Surrogate-model predictions

Compound; Symmetry; System; Method; Result
beta-Si3N4; #176; complex of a Si-on-N antisite defect and Sn replacing Si (Si_N–Sn_Si); estimated HSE06; binding energy (positive if they attract) (between neutral defects) 1.7 eV
ZnTe; F-43m; Al on Zn's site next to Mg on Zn's site; ML-predicted HSE06; binding energy (positive if they attract) (Al_Zn(+1) + Mg_Zn(0) → Al_Zn–Mg_Zn(+1)) 0.07 eV
w-AlN; -; complex of Zn replacing Al and interstitial Co (Zn_Al–Co_i); ML-predicted HSE06; binding energy (positive if they attract) (Zn_Al(0) + Co_i(+2) → Zn_Al–Co_i(+2)) 1.42 eV
alpha-Al2O3; -; complex of Ca replacing Al and Fe replacing Al (Ca_Al–Fe_Al); ML-HSE06; binding energy (positive if they attract) (Fermi level at the conduction band's bottom) -0.65 eV
2H-MoS2; #194; complex of interstitial Cu and interstitial Fe (Cu_i–Fe_i); ML-estimated HSE06; binding energy (positive if they attract) (Cu_i(0) + Fe_i(+1) → Cu_i–Fe_i(+1)) 0.59 eV
BN; F-43m; interstitial Cl next to interstitial Mn; surrogate HSE06; binding energy (positive if they attract) (Fermi level at the valence band's top) -1.22 eV
monoclinic HfO2; -; complex of Fe replacing Hf and an O interstitial (Fe_Hf–O_i); surrogate HSE06; binding energy (positive if they attract) (Fe_Hf(0) + O_i(0) → Fe_Hf–O_i(0)) 0.71 eV
diamond cubic Si; #227; complex of interstitial H and a Si interstitial (H_i–Si_i); ML-estimated HSE06; binding energy (positive if they attract) (Fermi level at the valence band's top) 1.21 eV
HfSiO4; #141; complex of Mo replacing Hf and Mo replacing Si (Mo_Hf–Mo_Si); surrogate HSE06; binding energy (positive if they attract) (between neutral defects) 0.7 eV
quartz (SiO2); #154; complex of Li replacing Si and P replacing Si (Li_Si–P_Si); ML-estimated HSE06; binding energy (positive if they attract) (between neutral defects) 6.31 eV
diamond (C); -; complex of a substitutional Ge impurity and a substitutional vanadium impurity; ML-HSE06; binding energy (positive if they attract) (Fermi level at mid-gap) -1.06 eV
cubic Sc2O3; -; complex of P replacing O and interstitial Na (P_O–Na_i); surrogate HSE06; binding energy (positive if they attract) (Fermi level at the conduction band's bottom) 0.32 eV
zincblende Si0.5Ge0.5; #216; complex of Cu replacing Si and Re replacing Ge (Cu_Si–Re_Ge), atomically ordered alloy; ML-estimated HSE06; binding energy (positive if they attract) (Fermi level at the valence band's top) 1.65 eV
cubic CdTe; -; complex of C replacing Te and S replacing Te (C_Te–S_Te); ML-predicted HSE06; binding energy (positive if they attract) (C_Te(+2) + S_Te(0) → C_Te–S_Te(+2)) 0.18 eV
rutile GeO2; -; complex of Ba replacing Ge and Si replacing Ge (Ba_Ge–Si_Ge); estimated HSE06; binding energy (positive if they attract) (Ba_Ge(0) + Si_Ge(0) → Ba_Ge–Si_Ge(0)) 0.65 eV
zinc-blende GaP; F-43m; W on Ga's site next to a vacancy of P; ML-predicted HSE06; binding energy (positive if they attract) (Fermi level at mid-gap) 1.62 eV
4H-SiC; #186; complex of Bi replacing Si and Cl replacing C (Bi_Si–Cl_C); surrogate HSE06; binding energy (positive if they attract) (Fermi level at the valence band's top) -1.44 eV
HfZrO4; Pc; Zr on Hf's site next to a vacancy of Zr, an ordered alloy; ML-estimated HSE06; binding energy (positive if they attract) (Fermi level at mid-gap) 0.19 eV
cubic Y2O3; Ia-3; vacancy of Y next to interstitial Be; estimated HSE06; binding energy (positive if they attract) (v_Y(-3) + Be_i(+2) → v_Y–Be_i(-1)) 3.52 eV
monoclinic Ga2O3; -; complex of Lu replacing Ga and the Ga vacancy (Lu_Ga–V_Ga); surrogate HSE06; binding energy (positive if they attract) (Lu_Ga(0) + v_Ga(+1) → Lu_Ga–v_Ga(+1)) 0.01 eV
2H-WSe2; -; complex of interstitial H and interstitial K (H_i–K_i); ML-estimated HSE06; binding energy (positive if they attract) (Fermi level at mid-gap) -0.3 eV
wurtzite ZnO; #186; complex of Ag replacing Zn and Se replacing O (Ag_Zn–Se_O); ML-HSE06; binding energy (positive if they attract) (Ag_Zn(+1) + Se_O(0) → Ag_Zn–Se_O(+1)) 1.01 eV
CaF2; #225; complex of Li replacing Ca and Mg replacing Ca (Li_Ca–Mg_Ca); estimated HSE06; binding energy (positive if they attract) (between neutral defects) 0.37 eV
monoclinic ZrO2; P21/c; Sc on Zr's site next to interstitial C; ML-predicted HSE06; binding energy (positive if they attract) (between neutral defects) 3.12 eV